Task: estimate the ML-r2SCAN meta-GGA result for triclinic Ga15Sn8NbO32 in P1, triclinic.
Answer: ΔHf -1.82 eV per atom

Task: estimate the ML-r2SCAN meta-GGA result for tetragonal Mg9ScCo8Au9 in I41/a, tetragonal.
Answer: ΔHf -0.29 eV per atom

Task: estimate the ML-r2SCAN meta-GGA result for NiGe/c-BN(110).
Answer: interfacial energy γ 3.90 J/m2

Q: What does ML-r2SCAN meta-GGA give for HfB2/GaAs(110)?
A: The interfacial energy γ is 1.78 J/m2.

Q: What does ML-HSE06 hybrid DFT give for monoclinic MnGeSi2N5 in P21/m, monoclinic?
A: The ion-clamped dielectric constant is 4.93.

Q: What does ML-r2SCAN+rVV10 with HSE06 band edges give for the NbRu(101) [P4/mmm]/Ca3GeO(121) [Imma] interface (remark: this method failed a lab check)?
A: The barrier height ΦBn is 0.78 eV.

Task: estimate the ML-r2SCAN meta-GGA result for a (110)-oriented surface of tetragonal NaAuIn3Pb in P4/nmm, tetragonal.
Answer: H adsorption energy (r2SCAN) 0.11 eV

Q: What does ML-r2SCAN meta-GGA give for Nb12IrOsPdPt in P42/m?
A: The shear modulus is 89 GPa.